Values estimated by a neural network for materials that may not exist:

With ML-r2SCAN+U, we obtain for MoScFeO6 (space group P21, #4) a bulk modulus B0 of 170 GPa.
Calculations on Mo3ThCdO12 (space group P63/m, #176) with ML-r2SCAN+rVV10 yield a bulk modulus B0 of 48.5 GPa.